Values estimated by a neural network (not first-principles results):

Calculations on a-Se45Si14Zn41 with ML-r2SCAN (remark: a learned potential made the glass) yield a static dielectric constant ε_0 of 11.6.
With ML-r2SCAN, we obtain for amorphous Si39P30Ti21B10 oxide (remark: a learned potential made the glass) a static dielectric constant ε_0 of 6.08.
Calculations on a-Zn0.53Sn0.2Al0.19Te0.08O1.375 with ML-r2SCAN (remark: a learned potential made the glass) yield a static dielectric constant ε_0 of 13.0.
Calculations on amorphous Al35Hf33Zr32 oxide with ML-r2SCAN (remark: a learned potential made the glass) yield a static dielectric constant ε_0 of 17.1.
With ML-r2SCAN, we obtain for amorphous Zn81Ga19 oxide (remark: a learned potential made the glass) a static dielectric constant ε_0 of 12.0.
With ML-r2SCAN, we obtain for amorphous Sn51Ge33La16 oxide (remark: a learned potential made the glass) a static dielectric constant ε_0 of 13.9.
With ML-r2SCAN, we obtain for a-Ge0.36Zn0.32Zr0.29La0.03O1.665 (remark: a learned potential made the glass) a static dielectric constant ε_0 of 14.3.
Calculations on a-La0.56Si0.16Al0.17Hf0.11O1.635 with ML-r2SCAN (remark: a learned potential made the glass) yield a static dielectric constant ε_0 of 18.4.